Crystal & Space group & Theory & Result \\
\hline
(0001)-oriented TlP surface & No. 164 & ML-RPBE & ΔE_ads(CH₃) at the RPBE level 1.38 eV \\
(0001)-oriented SmRh₃B₂ surface & No. 191 & ML-r²SCAN & adsorption energy E_ads of F at the r2SCAN level -2.28 eV \\